According to ML-r2SCAN+rVV10 with HSE06 band edges, cadmium cyanamide (01-12) (R-3m)/Al$_{5}$C$_{3}$N(0001) (P6$_{3}$/mmc) has a valence offset (film less substrate) of -0.96 eV.